{"compound": "Fe5Si3", "space_group": "Cmmm, #65", "system": "interstitial Fe diffusion, path: the easiest", "method": "ML-r²SCAN on a learned potential's paths", "migration barrier [eV]": 0.5}